Machine-learning estimates for materials that may not exist (not simulated directly):

* PbAg₃Cu₂Zn₁₂(110) surface in C222, #21: ML-r2SCAN surface energy σ 0.80 J m⁻²
* Cr₂Ti₃GeC₄(0001) surface in P6₃/mmc, #194: ML-PBEsol surface energy σ 2.04 J m⁻²
* YAu₃V₂₀O₅₆(11̄0) surface in P1̄, #2: ML-r2SCAN+rVV10 surface energy σ 0.49 J m⁻²
* ordered Ta₁.₅Nb₁.₅Ru(101) surface in Immm, #71: ML-r2SCAN surface energy σ 2.97 J m⁻²
* Hf₃ScN₂(101̄1) surface in P6₃/mmc, #194: ML-LDA surface energy σ 2.12 J m⁻²
* In₂ScYO₆(011̄2) surface in R3, #146: ML-r2SCAN surface energy σ 1.28 J m⁻²
* CdAg₂SiTe₄(100) surface in I4̄, #82: ML-r2SCAN surface energy σ 0.40 J m⁻²
* Tl₄Ge₃(101̄1) surface in R3̄m, #166: ML-r2SCAN surface energy σ 0.37 J m⁻²
* Al₃La₄Si(031) surface in Immm, #71: ML-r2SCAN surface energy σ 0.95 J m⁻²
* copper zinc germanium sulfide(100) surface in Pc, #7: ML-r2SCAN surface energy σ 0.48 J m⁻²
* Fe₈Sr₃B₆(113) surface in Fmmm, #69: ML-r2SCAN surface energy σ 1.38 J m⁻²
* K3Al3Sn12Ge8 in Pm-3n, (111) surface: ML-r2SCAN surface energy σ 0.66 J m⁻²